{"formula": "cubic terbium(III) oxide", "case": "at 300 K", "xc": "ML-r²SCAN", "lattice thermal conductivity κ_l in the absence of isotopic disorder [W/(m K)]": 12}
{"formula": "orthorhombic SiAs2S5", "sg": "No. 19", "case": "temperature: 300", "xc": "ML-r²SCAN+rVV10", "lattice contribution to the thermal conductivity at room temperature (directional average, single isotope per element, r2SCAN + BTE) [W/(m K)]": 1.2}